Estimates, from a fitted model

# ML-estimated average volume per atom [Å³/atom]; ML-estimated thermal conductivity [W m⁻¹ K⁻¹]; ML-estimated shear modulus [GPa]; ML-estimated bulk modulus [GPa]
Na₃AgMoO₅ (P1̄): 14.0, 1.50, 22, 49.6
LiEuBiS₃: 23, 0.94, 25, 42.0
YbMgCo₄: 14.5, 18.7, 44, 115
MnI5BrO5: 25, 1.05, 10, 20.9
Ag₂N₄O₇: 13.3, 1.18, 8.0, 20.3
Sr₂PTiO₆ (Cmme): 11.9, 3.40, 76, 131
Mg₃TeTa₂Pb₃O₁₄: 12.9, 1.31, 59, 112
Pr₇V₂BO₁₇ (P2₁/c): 14.4, 1.46, 50, 111
K₃GdB₂O₆ (P2₁/c): 14.8, 1.70, 25, 60
RbScSb₂O₇: 15.1, 2.23, 48, 90
SrHo2S4 (Pnma): 24, 1.96, 35, 69
Tb₂Mo₂C₃: 14.8, 14.6, 80, 158
SrZn₃(TeO₃)₄: 15.5, 1.16, 22, 44.8
CsZr₃CdS₃N₃: 20, 2.33, 36, 63
MnSi6: 14.6, 9.3, 100, 127
AlSeS2Cl5O2: 25, 1.09, 5.4, 9.9
GaO₂: 10.3, 13.9, 80, 193
NaTe₃: 33, 1.01, 9, 17.9
KOsCl₆ (R3̄): 26, 1.07, 6.4, 13.2
KCoBr₄: 31, 0.87, 5.5, 12.4
K₃BeCl₅: 27, 1.14, 9, 17.1
Ca₃H₁₄Na₆N₂O₆ (P2₁2₁2): 11.3, 1.86, 19, 30.5
SrMgZrInO₆: 12.4, 3.27, 90, 152
K3BSb3.5P0.5O13: 14.2, 1.87, 43, 88